formula  symmetry  case  theory  ΔE_f [eV]
hexagonal TiVAlB  P63mc, No. 186  neutral vacancy on the B sublattice, B-rich growth conditions  ML-DFT (r2SCAN)  2.88
rhombohedral HgIn2Se2  R-3m, No. 166  neutral vacancy on the Se sublattice, Se-rich growth conditions  ML-r2SCAN+D4  2.20
monoclinic Y3Ti2N4  C2/m, No. 12  neutral vacancy on the N sublattice, N-rich growth conditions  ML-DFT (r2SCAN)  4.24
Y2Au4InGa3  P-4m2  neutral Y vacancy, Y-rich  ML-DFT (r2SCAN)  3.50
monoclinic TaNi13Pd2Pb4  C2/m, No. 12  neutral vacancy on the Pb sublattice, Pb-rich growth conditions  ML-DFT (r2SCAN)  1.33
V2GaN MAX phase  -  neutral vacancy on the Ga sublattice, Ga-rich growth conditions  ML-DFT (r2SCAN)  1.83
cubic BeCoSn2Pt2Rh2  F-43m, No. 216  neutral vacancy on the Co sublattice, Co-rich growth conditions  ML-DFT (r2SCAN)  -0.29
orthorhombic ScNb2B4  Immm, No. 71  neutral vacancy on the Sc sublattice, Sc-rich growth conditions  ML-DFT (r2SCAN)  4.69